Estimates for ideal, clean interfaces

ML-predicted r²SCAN+rVV10 predicts that a film of tantalum monoboride (010) on niobium diboride (0001) has a work of separation of 6.12 J/m².